| crystal | symmetry | system | theory | remark | result |
|---|---|---|---|---|---|
| Sr7V2In2Sn3O21 | C2, No. 5 | - | ML-r²SCAN, quasi-harmonic to first order | - | direction-averaged linear expansion coefficient αL(300 K) computed with the r2SCAN functional 10.5 ×10⁻⁶ K⁻¹ |
| BeAu contact on GaAs(001) | - | - | ML-r²SCAN with HSE06 band edges | this method failed a lab check | n-type Schottky barrier height 0.77 eV |
| Zn6GaSi18Ni2 | R-3, No. 148 | - | ML-r²SCAN | - | ħω_p 3.07 eV |
| Rb2Sr2Ge2O7 | P-3, No. 147 | neutral missing O atom (V_O), O-rich regime | ML-r²SCAN | - | ΔEf 3.85 eV |
| Cu3NbSe2O2 | Cmm2, No. 35 | missing Se atom (V_Se) | ML-r²SCAN with HSE06 band edges | further charges may be stable | donor level (+/0) above Ev 0.88 eV |
| Sn6MgO12 | R-3, No. 148 | - | ML-r²SCAN | - | compression modulus 167 GPa |
| Li6O(WO3)2 | R-3m, No. 166 | - | ML-r²SCAN | - | r2SCAN electronic dielectric constant 4.84 |
| BiGaTe (100) | P213, No. 198 | - | ML-r²SCAN | - | ΔE_ads(HCOO) at the r²SCAN level -1.28 eV |
| BaCa3S4 | P4/mmm, No. 123 | - | ML-r²SCAN+rVV10 | - | electron effective mass m* 0.47 m0 |
| NbZr3Ru4 | Im-3m, No. 229 | - | ML-PBEsol | - | electrical resistivity at 300 K 14.6 μΩ-cm |
| a-SiO2/a-HfO2 (oxide layer: 75% Lu + 25% Al) | - | - | ML-r²SCAN | a learned potential made the glass; this method failed a lab check; the HfO2 is largely crystalline | threshold voltage shift ΔVth -0.175 V |
| TiNbS | P4/nmm, No. 129 | - | ML-r²SCAN | - | shear modulus 46.7 GPa |
| Li4Y3Mn2N9 (010) | Pca21, No. 29 | - | an ML model of the study of adsorption in HSE06 (starting from r²SCAN's structures) | - | CO adsorption energy (HSE06) -1.11 eV |
| TiAl(101) bonded to zircon-structured YVO4(100) | - | - | ML-r²SCAN+rVV10 with HSE06 band edges | - | n-type Schottky barrier height 0.28 eV |
| (CO)(BF4) | P212121, No. 19 | (103) face | ML-r²SCAN+D3 | - | ionization potential (IP) 9.61 eV |
| MgZnTeSe | R3m, No. 160 | Li-for-Mg substitution (Li_Mg) | ML-DD-RSH-CAM | further charges may be stable | acceptor level (0/-) above Ev 0.19 eV |